{"formula": "Ra2Zn2As2O", "sg": "I-4m2", "xc": "ML-r2SCAN", "mean electron mass [m_e]": 0.165}
{"formula": "orthorhombic BaCoGe2O6", "sg": "Pnnm, No. 58", "xc": "ML-r2SCAN+U", "mean electron mass [m_e]": 0.41}
{"formula": "monoclinic BaHf2SeS4", "sg": "Cm, No. 8", "xc": "ML-r2SCAN", "mean electron mass [m_e]": 0.56}
{"formula": "SrCaH2F2", "sg": "P4mm", "xc": "ML-r2SCAN", "mean electron mass [m_e]": 0.72}
{"formula": "tetragonal holmium tantalate", "sg": "I41/a, No. 88", "xc": "ML-r2SCAN", "mean electron mass [m_e]": 2.9}
{"formula": "triclinic Ba3TaP3O2F4", "sg": "P-1, No. 2", "xc": "ML-r2SCAN", "mean electron mass [m_e]": 1.68}
{"formula": "monoclinic Na2LiCe3S6", "sg": "C2/m, No. 12", "xc": "ML-HSE06 with spin-orbit coupling where it matters, over all directions", "mean electron mass [m_e]": 1.32}
{"formula": "monoclinic Sc4Si4Ag2Hg2O17", "sg": "P21/c, No. 14", "xc": "ML-r2SCAN", "mean electron mass [m_e]": 0.67}
{"formula": "orthorhombic TlThSe2Cl", "sg": "Pmn21, No. 31", "xc": "ML-r2SCAN+rVV10", "mean electron mass [m_e]": 1.55}
{"formula": "triclinic C7H5Br2NO2", "sg": "P-1, No. 2", "xc": "ML-r2SCAN+rVV10", "mean electron mass [m_e]": 5.6}
{"formula": "SiTeS", "sg": "P-1", "xc": "ML-r2SCAN+rVV10", "mean electron mass [m_e]": 0.70}
{"formula": "Rb2CuCdF6", "sg": "P4/mmm", "xc": "ML-r2SCAN", "mean electron mass [m_e]": 3.0}